Estimates for ideal, clean interfaces

Pnma Ni<sub>2</sub>Ge(001)/F-43m ZnTe(110) interface / estimated r2SCAN+rVV10 (remark: this method failed a lab check: work of separation) / work of separation: 1.57 J/m²
P4132 Ta3Al2C(110) on P4/nmm Ta2Se(001) / estimated r2SCAN+rVV10 / work of separation: 1.18 J/m²
Pm-3m UO<sub>3</sub>(110)/F-43m BAs(110) interface / estimated r2SCAN+rVV10 / work of separation: 1.41 J/m²
Fm-3m Al(111)/C2/m CoGe(110) interface / estimated r2SCAN+rVV10 / work of separation: 3.37 J/m²
Fm-3m Pb(100)/Fm-3m YSb(100) interface / estimated r2SCAN+rVV10 / work of separation: 0.7 J/m²
P63/mmc Ru(0001) on R-3m Tl2O(0001) / estimated r2SCAN+rVV10 (remark: this method failed a lab check: work of separation) / work of separation: 1.55 J/m²
I4<sub>1</sub>md NbAs(001)/P-4m2 Si<sub>3</sub>Ge(110) [diamond structure (100)] interface / estimated r2SCAN+rVV10 (remark: this method failed a lab check: work of separation) / work of separation: 3.55 J/m²
Pnma LaScO<sub>3</sub>(001)/I-42d CuInS<sub>2</sub>(110) interface / estimated r2SCAN+rVV10 / work of separation: 1.12 J/m²
I4/mmm Pt2Si(101) on P-6m2 InSe(0001) / estimated r2SCAN+rVV10 (remark: this method failed a lab check: work of separation) / work of separation: 0.96 J/m²
Imm2 Cu<sub>2</sub>SnTe<sub>3</sub>(101)/P6<sub>3</sub>mc Ru<sub>7</sub>B<sub>3</sub>(0001) interface / estimated r2SCAN+rVV10 / work of separation: 2.99 J/m²
P-3m1 La<sub>2</sub>O<sub>3</sub>(0001)/F-43m BeTe(111)B interface / estimated r2SCAN+rVV10 / work of separation: 1.23 J/m²
Pm-3m SrHg(100) on P63mc InN(10-10) / estimated r2SCAN+rVV10 (remark: this method failed a lab check: work of separation) / work of separation: 1.88 J/m²
P-1 Bi<sub>4</sub>O<sub>7</sub>(010)/P6<sub>3</sub>mc CdSe(11-20) interface / estimated r2SCAN+rVV10 / work of separation: 0.67 J/m²
P6<sub>3</sub>/mcm Ti<sub>5</sub>Si<sub>3</sub>(0001)/Fm-3m PbF<sub>2</sub>(111) interface / estimated r2SCAN+rVV10 (remark: this method failed a lab check: work of separation) / work of separation: 2.19 J/m²
R-3m Pt<sub>2</sub>Te<sub>3</sub>(0001)/P-3m1 MgO<sub>2</sub>H<sub>2</sub>(0001) interface / estimated r2SCAN+rVV10 (remark: this method failed a lab check: work of separation) / work of separation: 0.24 J/m²
Cmc2<sub>1</sub> MoP<sub>2</sub>(111)/P2<sub>1</sub>/m Nb<sub>2</sub>Se<sub>3</sub>(10-1) interface / estimated r2SCAN+rVV10 / work of separation: 0.7 J/m²